Estimated by a model fitted to DFT

ML-estimated r2SCAN+rVV10 gives R-3m RbDyO2(10-14) on C2221 Y3TaO7(100) an interface separation energy of 1.32 J/m^2.

ML-estimated r2SCAN+rVV10 predicts that the YVO4(110)–CoAl(110) interface (remark: this method failed a lab check: a work of adhesion's change between two substrates) has a work of interfacial separation per unit area of 1.17 J/m^2.

ML-estimated r2SCAN+rVV10 predicts that Sb(0001) on Ti2N(110) (anti-rutile structure) (remark: this method has passed no lab check, and failed one on pairs that react) has a work of interfacial separation per unit area of 2.28 J/m^2.

ML-estimated r2SCAN+rVV10 predicts that W(100) (Im-3m)/tetragonal HfSiS(001) has an interface separation energy of 2.46 J/m^2.

ML-estimated r2SCAN+rVV10 predicts that Pnnm Pd2B(110) on Fm-3m BaS(100) (remark: this method failed a lab check: work of separation) has an interface separation energy of 1.12 J/m^2.

ML-estimated r2SCAN+rVV10 gives monoclinic Ir4Si5(001)/orthorhombic Na2PtO2(011) (remark: this method failed a lab check: work of separation) an interface separation energy of 1.34 J/m^2.

ML-estimated r2SCAN+rVV10 gives Pm-3m NdCd(111) on R-3 CaSnO3(0001) (remark: this method failed a lab check: work of separation) an interface separation energy of 1.99 J/m^2.

ML-estimated r2SCAN+rVV10 predicts that P4/nmm LaOCl(001) on C2/m BiS2(10-1) has an interface separation energy of 0.4 J/m^2.

ML-estimated r2SCAN+rVV10 gives the SrO-terminated SrTiO3(001)–Na(110) interface (remark: this method failed a lab check: a work of adhesion's change between two substrates) a work of interfacial separation per unit area of 0.41 J/m^2.

ML-estimated r2SCAN+rVV10 gives tetragonal Nb5Te4(100)/cubic YB12(100) an interface separation energy of 0.91 J/m^2.

ML-estimated r2SCAN+rVV10 gives cubic Ti3AlN(110)/orthorhombic V3B4(001) an interface separation energy of 5.45 J/m^2.

ML-estimated r2SCAN+rVV10 gives hexagonal ZrTe(10-11)/orthorhombic NiGe(101) an interface separation energy of 2.57 J/m^2.

ML-estimated r2SCAN+rVV10 predicts that Cmcm TaB(010) on P63/mmc Zr2N2S(0001) (remark: this method failed a lab check: work of separation) has an interface separation energy of 4.21 J/m^2.

ML-estimated r2SCAN+rVV10 gives Cmcm TlI(111) on I-42m Cu2ZnGeSe4(101) an interface separation energy of 0.38 J/m^2.

ML-estimated r2SCAN+rVV10 gives rhombohedral PtTe(0001)/trigonal Pr2O2Se(0001) (remark: this method failed a lab check: work of separation) an interface separation energy of 0.76 J/m^2.

ML-estimated r2SCAN+rVV10 predicts that orthorhombic ZrSi2(021)/hexagonal CdSe(10-10) (remark: this method failed a lab check: work of separation) has an interface separation energy of 0.77 J/m^2.